Estimated by a model fitted to DFT

At the surrogate r²SCAN+rVV10 level, PrB₆(111)/MgMoN₂(0001) (remark: this method failed a lab check: work of separation) shows an interfacial work of separation of 1.88 J m⁻².